Compound, Symmetry, Functional, Width of hyperbolic range [eV]
Y2Mg9ScAg6, "P-3m1, #164", ML-r²SCAN, 0.000
Hf4PtGa3, "Pmm2, #25", ML-r²SCAN, 0.000
Fe2PdAl6, "P-3m1, #164", ML-r²SCAN, 0.000
Sc5Ag2, "Cccm, #66", ML-r²SCAN, 0.000
AlTi3, "C2/m, #12", ML-r²SCAN, 0.000
LaAgGa5, "P4/mmm, #123", ML-r²SCAN, 0.000
Ca2Al5Bi, "Cmcm, #63", ML-r²SCAN, 0.000
CrSi4Ge2Sb2Te12, "P4/mmm, #123", ML-r2SCAN+rVV10, 0.000